Estimates, from a fitted model

ML-estimated band gap [electronvolts]:
CsDyCd0.9Hg0.1S3: 3.10
CaSr0.1Mg0.9ZnN2: 2.50
Rb2La2Cl3O10: 6.63
titanium(IV) nitride: 0.89
Eu2Pd1.85Ru0.15O7: 1.20
Rb2Sn3S4 [Fddd, #70]: 2.11
Cs2PbBr1.92F4.08: 3.13
Tl2EuGeS4: 1.94